# Estimates from a network trained on simulations for materials that may not exist (not first-principles results)

With ML-r2SCAN+rVV10, we obtain for amorphous As13Sb7Se68Te12 (remark: a learned potential made the glass) a Young's modulus of 15.3 GPa.

Calculations on amorphous 32.5La2O3·26.2Ta2O5·22.2SiO2·19HfO2 with ML-r2SCAN+rVV10 (remark: a learned potential made the glass) yield a Young's modulus of 87 GPa.

With ML-r2SCAN+rVV10, we obtain for amorphous Sr80Ta20 oxide (remark: a learned potential made the glass) a Young's modulus of 58 GPa.

With ML-r2SCAN+rVV10, we obtain for a-Sb14Te69Se17 (remark: a learned potential made the glass) a Young's modulus of 19.4 GPa.

With ML-r2SCAN+rVV10, we obtain for amorphous Ge42Sb3Se24Te31 (remark: a learned potential made the glass) a Young's modulus of 25.9 GPa.

Calculations on amorphous Hf53Mg25Si15Y7 oxide with ML-r2SCAN+rVV10 (remark: a learned potential made the glass) yield a Young's modulus of 131 GPa.

Calculations on amorphous Si78Lu22 oxynitride with 16% N with ML-r2SCAN+rVV10 (remark: a learned potential made the glass) yield a Young's modulus of 95 GPa.

Calculations on amorphous 43.9Al2O3·37.4SiO2·18.7Y2O3 with ML-r2SCAN+rVV10 (remark: a learned potential made the glass) yield a Young's modulus of 114 GPa.

With ML-r2SCAN+rVV10, we obtain for a-Sn12As29Sb35Te24 (remark: a learned potential made the glass) a Young's modulus of 30.0 GPa.

With ML-r2SCAN+rVV10, we obtain for amorphous Ta54Ga37Sn9 oxide (remark: a learned potential made the glass) a Young's modulus of 94 GPa.

With ML-r2SCAN+rVV10, we obtain for amorphous 46K2O·54SiO2 (remark: a learned potential made the glass) a Young's modulus of 33.4 GPa.

With ML-r2SCAN+rVV10, we obtain for amorphous 34.4Sc2O3·25.6Al2O3·40HfO2 (remark: a learned potential made the glass) a Young's modulus of 144 GPa.